Values estimated by a neural network for materials that may not exist (not simulated directly)

ML-r2SCAN+U run on Na2Mn2CrO6 (space group C2) finished: largest spin magnetic moment in an atom-centered sphere = 3.3 Bohr magnetons